These calculated values have been blurred a little, so none is exact

* monoclinic HfO2, complex of a Si_Hf substitution and a Ta_Hf substitution: approximate HSE06 (remark: some electrons of Si_Hf–Ta_Hf(-2) may be the host's own; some electrons of Si_Hf–Ta_Hf(-3) may be the host's own) transition level above valence band (-2/-3) 5.24 eV
* wurtzite GaN [P63mc], Be on the Ga site paired with Fe at a Ga site: approximate HSE06 (0/-1) level measured from the valence band maximum 0.49 eV
* θ-Al2O3, complex of the Al vacancy and a H atom at an interstitial site: approximate HSE06 position of the 0/-1 level above the VBM 1.21 eV
* silicon, Bi on Si's site next to Zn on Si's site: approximate HSE06 ε(0/-1) above the valence band maximum 0.44 eV
* 4H-SiC, O on C's site next to O on C's site: approximate HSE06 (remark: O_C–O_C(+4) may not be converged) Fermi-level-dependent binding energy at the valence band's top -1.28 eV